Estimated by a model fitted to DFT

surrogate r2SCAN+rVV10 run on hexagonal ZrB2(10-11)/rhombohedral LiPb(10-11) stack finished: work per unit area to separate the interface into two free surfaces = 1.6 J/m^2